These calculated values have been blurred a little, so none is exact

1. sapphire (aluminium oxide), H_i-Si_Al associate: approximate HSE06 binding energy ((Si_Al-H_i)′ from Si_Al^{×} + H_i′, positive means attraction) 1.76 eV
2. 4H-silicon carbide, V_Si-Ge_Si associate: approximate HSE06 (remark: Ge_Si–v_Si(0) can rearrange into a lower defect; Ge_Si–v_Si can rearrange into a lower defect) acceptor ionization energy (0/−) 1.29 eV
3. monoclinic zirconium oxide (P21/c, #14), H_i-Si_Zr associate: approximate HSE06 charge-state transition level (+/−) under the CBM 2.02 eV
4. diamond (carbon), V_C-N_C associate: approximate HSE06 acceptor ionization energy (0/−) 2.59 eV
5. zircon-type hafnium orthosilicate, As diffusing interstitially, -1 charge state: approximate HSE06 migration energy (E_m) parallel to [0 0 1] 0.72 eV
6. wurtzite aluminum nitride (P63mc, #186), Ti_Al-Hf_Al associate: approximate HSE06 binding energy ((Hf_Al-Ti_Al)^{••} from Hf_Al^{•} + Ti_Al^{•}, positive means attraction) -0.54 eV
7. ordered Hf0.5Zr0.5O2 (Pc, #7), V_Zr-F_O associate, an ordered alloy: approximate HSE06 (remark: the host may rearrange around F_O–v_Zr(0); F_O–v_Zr can rearrange into a lower defect; v_Zr(0) can rearrange into a lower defect; the host may rearrange around v_Zr(0); v_Zr can rearrange into a lower defect) binding energy (neutral pair from neutral constituents, positive means attraction) 4.67 eV
8. monoclinic hafnium dioxide (P21/c, #14), N_O-C_O associate: approximate HSE06 (remark: a level of C_O–N_O may be missing) charge-state transition level (+/3−) under the CBM 2.37 eV
9. wurtzite gallium(III) nitride (P63mc, #186), In_Ga-Al_Ga associate: approximate HSE06 binding energy (Fermi level in the middle of the gap, positive means attraction) -0.04 eV
10. cubic scandium(III) oxide, F_O-F_O associate: approximate HSE06 binding energy (neutral pair from neutral constituents, positive means attraction) 0.01 eV
11. ZB gallium(III) arsenide, Li_i-N_As associate: approximate HSE06 binding energy ((N_As-Li_i)^{•} from N_As^{×} + Li_i^{•}, positive means attraction) 0.08 eV
12. zincblende Si0.5Ge0.5, O_i-B_Si associate, an ordered alloy: approximate HSE06 (remark: B_Si(-1) can rearrange into a lower defect) binding energy (neutral pair from neutral constituents, positive means attraction) -0.15 eV